# Approximate values from a learned model (not simulated directly)

Q: What does ML-r2SCAN meta-GGA give for the (010) face of monoclinic NaNS2O4F2 (P21/c)?
A: The surface energy is 0.13 J m-2.